Properties predicted by machine learning:

ML-DFT (r2SCAN) run on tetragonal Si2GeP (#122) finished: strongest infrared line's intensity = 100 km/mol
ML-PBEsol+U run on monoclinic strontium yttrium cobalt oxide Sr2YCoO5 (#4) finished: strongest infrared line's intensity = 929 km/mol
ML-r²SCAN+U run on Ba5Ni2Mo2O13 (P21/c) finished: strongest infrared line's intensity = 2798 km/mol
ML-DFT (r2SCAN) run on monoclinic K2Te2O7 (#14) finished: strongest infrared line's intensity = 967 km/mol
ML-DFT (r2SCAN) run on SrCaLaGaO5 (P21) finished: strongest infrared line's intensity = 703 km/mol
ML-DFT (r2SCAN) run on ZrNb2CoPO11 (P21/m) finished: strongest infrared line's intensity = 3063 km/mol
ML-DFT (r2SCAN) run on monoclinic K6C2O7 (#4) finished: strongest infrared line's intensity = 1850 km/mol
ML-r²SCAN+rVV10 and r²SCAN run on Li3P7 (P212121) finished: strongest infrared line's intensity = 196 km/mol
ML-r²SCAN+rVV10 and r²SCAN run on orthorhombic Rb5Ti2S4Cl9 (#71) finished: strongest infrared line's intensity = 573 km/mol
ML-PBEsol+U run on BaTaSbS6 (P312) finished: strongest infrared line's intensity = 1701 km/mol
ML-r²SCAN and HSE06 run on triclinic Cu2Mg(VO4)2 (#1) finished: strongest infrared line's intensity = 2203 km/mol
ML-r²SCAN+U and HSE06 run on trigonal lanthanum chromium iridium oxide LaCrIrO6 (#163) finished: strongest infrared line's intensity = 4684 km/mol
ML-r²SCAN and HSE06 run on tetragonal calcium platinum nitride Ca2PtN2 (#139) finished: strongest infrared line's intensity = 2842 km/mol
ML-r²SCAN+rVV10 and r²SCAN run on monoclinic Ag2HgGeTe2S2 (#5) finished: strongest infrared line's intensity = 421 km/mol
ML-r²SCAN+U and HSE06 run on monoclinic Mn13Ga4Sb2Ge2O28 (#12) finished: strongest infrared line's intensity = 2508 km/mol
ML-DFT (r2SCAN) run on Gd3Y3O4F10 (P1) finished: strongest infrared line's intensity = 1110 km/mol
ML-DFT (r2SCAN) run on triclinic C7H6CuMo2N4O7 (#2) finished: strongest infrared line's intensity = 2711 km/mol
ML-r²SCAN+U and HSE06 run on triclinic SrCdCo(PO4)2 (#2) finished: strongest infrared line's intensity = 1278 km/mol
ML-DFT (r2SCAN) run on monoclinic Hf2N2Se (#5) finished: strongest infrared line's intensity = 2396 km/mol
ML-DFT (r2SCAN) run on trigonal yttrium indium sulfide Y2In4S9 (#165) finished: strongest infrared line's intensity = 3131 km/mol
ML-PBEsol+U run on rhombohedral Ba6Ca2Ir2Se3S9 (#167) finished: strongest infrared line's intensity = 1464 km/mol
ML-DFT (r2SCAN) run on orthorhombic lead neptunium oxide Pb2NpO5 (#71) finished: strongest infrared line's intensity = 2387 km/mol
ML-r²SCAN+rVV10 and r²SCAN run on triclinic BaAg2SnSeS3 (#1) finished: strongest infrared line's intensity = 307 km/mol
ML-DFT (r2SCAN) run on AgTeO2(NO3) (Pbcn) finished: strongest infrared line's intensity = 1383 km/mol